Estimates, from a fitted model

For each compound: ML-estimated band gap [electron volts]; ML-estimated highest zone-centre phonon frequency [cm⁻¹]; ML-estimated isotropic shear modulus [GPa]
Bi₀.₀₃₆Sb₀.₀₀₄Te₀.₀₆Pb₀.₉₈Se₀.₉₈ | 0.22 54.6 25.3
Bi₂O₀.₅Se₂.₅ | 0.43 316 22.2
FeCO₀.₆S₂.₄ | 2.39 1305 17.4
W0.8V0.2S2 | 1.41 460 42.6
Y2OSe2 | 2.35 442 38.1
NaCd₂Ta₃O₁₀ | 3.85 887 71
K₃As₃Ge₇S₂₀ | 2.71 461 12.3
Ag₃SBr₀.₃I₀.₇ | 1.01 288 11.0
P₁.₉₈As₀.₀₂O₃ | 5.44 1220 10.6
Y₂NiPtO₆ | 2.09 654 73
Gd5YEr2O12 | 5.38 631 64
AlBr2.94Cl0.06 | 5.34 456 3.94
Cl₆NaRb₂V | 2.60 324 10.8
CdCu₂I₄ | 2.80 158 9.5
ZnGaAsS | 2.12 331 39.2
Cs₃SnInSe₅ | 2.26 247 7.7
Li₃NdV₂O₈ | 3.43 917 37.9
Ba₀.₂₄Sr₁.₇₆ZnWO₆ | 3.65 847 56
Gd₂MgV₂Si₂O₁₃ | 3.38 1049 55
Cd0.25Ba0.75O | 3.35 364 35.1
Cu₃TiO₂(VO₄)₂ | 2.01 964 38.0
LiScK₂I₆ | 2.91 249 7.3
K₁.₈Na₁.₂BP₂ | 2.30 1097 9.8
Bi4P6O15 | 3.51 1147 24.3
Cs₂AgBi₀.₅₇Sb₀.₄₃Br₆ | 2.15 188 8.9
Al₀.₇₃In₀.₂₇As | 2.07 367 38.0
BaNiOS | 1.03 555 28.7
CdBr₁.₈I₀.₂ | 4.15 181 9.8
TlPPbO4 | 3.68 1045 17.5
NaGa(MoO₄)₂ | 4.00 962 26.3
Ca₂O₅Se | 4.65 896 33.0
K₀.₆Tl₀.₄AsO₂ | 3.19 754 12.8